Estimates, from a fitted model

# ML-estimated formation enthalpy [eV/atom]; ML-estimated bulk modulus [GPa]; ML-estimated Debye temperature θ_D [K]; ML-estimated mean atomic volume [Å³/atom]
CaH8O8 | -0.9 23.9 358 9.31
PtSn3 intermetallic | -0.39 94 221 22.5
KInO2 (potassium indium oxide) | -1.9 98 415 14.34
CePt2 | -1.1 159 223 19.33
CsGe10 | -0.05 49.2 260 23.5
SrAlRh4 | -0.44 146 313 17.20
Sr5ZrV4O17 (strontium zirconium vanadium oxide) | -3.1 67 395 14.81
P3Ru2O9 | -1.9 52 407 12.54
FeSi4 (iron silicide) | -0.20 144 674 13.75
Nd2Ni3S2O12 | -2.2 93 444 11.92
Ca0.01B4.212O | -0.9 211 1281 7.51
SrNb2F12 (strontium niobium fluoride) | -3.4 24.1 271 14.84
Cs2KNbCl6 (cesium potassium niobium chloride) | -2.0 16.8 162 31.0
MoPd3 intermetallic | -0.08 213 354 14.58
Ba7Ag3 intermetallic | -0.16 14.0 117 46.1
sodium lanthanum oxide (NaLaO2) | -3.0 78 380 15.98